Throughout this document, values are a machine-learned model's estimates of what the named functional would produce, not calculations or measurements. Some random noise has been added.

For a bromine–chromium defect pair (Br_O–Cr_i) in HfZrO4 (Pc, atomically ordered alloy), ML-predicted HSE gives the binding energy Eb for neutral defects (positive means attraction) as -0.3 eV.
Estimated binding energy (neutral pair from neutral constituents, positive = bound) for interstitial F next to interstitial Pd in ZnTe (F-43m) (ML-predicted HSE): 1.4 eV.
The ML-predicted HSE functional places the binding energy (positive if they attract) (between neutral defects) for N on Sb's site next to interstitial Pd in zinc-blende GaSb (F-43m) at about 0.64 eV.
Turning to the Te(O)–Pt(i) complex in alpha-quartz silicon dioxide (P3221, #154), the ML-predicted HSE binding energy (positive if they attract) (between neutral defects) amounts to about 1.47 eV.
In this work, the pairing energy (neutral pair from neutral constituents, isolated defects minus complex) for a H–Ta defect pair (H_O–Ta_In) in cubic diindium trioxide at the ML-predicted HSE level is about -0.5 eV.
As for the Ti_i-Zr_i associate in h-BN, the pairing energy for neutral pair from neutral constituents (isolated defects minus complex) with ML-predicted HSE comes out at 2.2 eV.
For the binding energy Eb (energy released on pairing) for neutral pair from neutral constituents for Ge on Zr's site next to interstitial Sc in monoclinic ZrO2 (P21/c), the ML-predicted HSE value is 2.8 eV.
Q: What is the ML-predicted HSE pair binding energy for neutral defects (positive if bound) for a pair made of Sn incorporated on the Cu sublattice and Ni incorporated on the Cu sublattice (SnCu–NiCu) in cuprite cuprous oxide? A: 1.01 eV.
Entry for the Cu_Mo substitutional defect next to As substituting for S in monolayer MoS₂: ML-predicted HSE neutral-state binding energy = about 0.8 eV.
The ML-predicted HSE value of the association energy (neutral defects, energy released on pairing) for a Nb interstitial paired with In replacing Al in θ-alumina (C2/m) is about 1.3 eV.
With ML-predicted HSE, the binding energy (neutral pair relative to its separate neutral parts, positive if bound) for the 1NN complex of a single Ni adatom with the S-on-Mo substitution in monolayer MoTe₂ is 2.1 eV.
Within the ML-predicted HSE approximation, the complex binding energy (neutral pair from neutral constituents, positive = bound) for the Bi(S)–W(Zn) pair in zinc blende ZnS (#216) takes the value 3.3 eV.
Going by ML-predicted HSE, the binding energy Eb (neutral defects, positive means attraction) for the Zn_Ga-Pt_i associate in zinc-blende gallium monoarsenide should be about 1.5 eV.
Within ML-predicted HSE, the binding energy of the complex (energy released on pairing) for neutral defects for the Se-Sr pair (SeO–SrZn) in ZnO comes to -0.1 eV.
